ML estimates (not calculations)

crystal & space group & theory & remark & result \\
\hline
Pt(110) deposited on MgBr$_{2}$(0001) & - & ML-r²SCAN+rVV10 with HSE06 band edges & this method failed a lab check & Schottky barrier height for electrons 1.8 eV \\
amorphous Ge49Te36S15 & - & ML-HSE06 & a learned potential made the glass & estimated E$_{g}$ excluding tail states 1.4 eV \\
erbium monoantimonide & P2$_{1}$3, #198 & ML-PBEsol+SOC & - & intrinsic resistivity at 300 K 35 μΩ-cm \\
Cd(10$\bar{1}$0)/1L BiOCl contact & - & ML-r²SCAN+rVV10 with HSE06 band edges & this method failed a lab check & Schottky barrier height for electrons -0.3 eV \\